Machine-learning estimates, not calculations

estimated r2SCAN+rVV10 gives the Mo₂N (100)/Ag (111) interface (remark: this method has passed no lab check, and failed one on pairs that react) an ideal work of separation (W_sep) of 2.25 J/m2. estimated r2SCAN+rVV10 gives the hexagonal Co (10-10)/CaIn₂P₂ (10-10) interface (remark: this method failed a lab check: work of separation) a separation work of 1.66 J/m2.